Machine-learning estimates for materials that may not exist.

Within ML-DFT-r2SCAN, Rb2Si3O7 [R-3m] (temperature: 300 K) is found to have a lattice thermal conductivity κl in the absence of isotopic disorder of 6.3 W/m-K.

CdHfN2 [R-3m] (temperature: 300) was studied in ML-r2SCAN+rVV10, where its average lattice thermal conductivity κL at 300 K without isotope scattering (Boltzmann transport equation, r2SCAN) equals 8.7 W/m-K.

In5AgTe2Se6 [P63/mcm] (temperature: 300 K) was studied in ML-DFT-r2SCAN, where its lattice thermal conductivity κl in the absence of isotopic disorder equals 0.75 W/m-K.

Li2MgThS4 [I-42m] was studied in ML-DFT-r2SCAN, where its average lattice thermal conductivity κL at 300 K without isotope scattering (Boltzmann transport equation, r2SCAN) equals 3.8 W/m-K.

Within ML-DFT-r2SCAN, LiMnIrH6 [F-43m] is found to have an average lattice thermal conductivity κL at 300 K without isotope scattering (Boltzmann transport equation, r2SCAN) of 3.2 W/m-K.

Ga4GeSb2Se [I-4] (temperature: 300) was studied in ML-DFT-r2SCAN, where its average lattice thermal conductivity κL at 300 K without isotope scattering (Boltzmann transport equation, r2SCAN) equals 10.3 W/m-K.

Within ML-r2SCAN+rVV10, BiSbSe4 [C2/m] (temperature: 300 K) is found to have a lattice thermal conductivity κl in the absence of isotopic disorder of 3.2 W/m-K.

Within ML-r2SCAN+U, Ba6Co3Bi3S10O5 [C2/m] (temperature: 300 K) is found to have a lattice thermal conductivity κl in the absence of isotopic disorder of 1.21 W/m-K.

Within ML-DFT-r2SCAN, BaCaSc2F10 [I4/mmm] (temperature: 300 K) is found to have a lattice thermal conductivity κl in the absence of isotopic disorder of 2.33 W/m-K.

Na2SnSe3 [Cc] was studied in ML-r2SCAN+rVV10, where its average lattice thermal conductivity κL at 300 K without isotope scattering (Boltzmann transport equation, r2SCAN) equals 0.57 W/m-K.

Within ML-DFT-r2SCAN, BaSr3Al4Sn19 [R3m] (temperature: 300) is found to have an average lattice thermal conductivity κL at 300 K without isotope scattering (Boltzmann transport equation, r2SCAN) of 0.41 W/m-K.

Within ML-DFT-r2SCAN, FrBSe2 [I-42d] (temperature: 300) is found to have an average lattice thermal conductivity κL at 300 K without isotope scattering (Boltzmann transport equation, r2SCAN) of 0.82 W/m-K.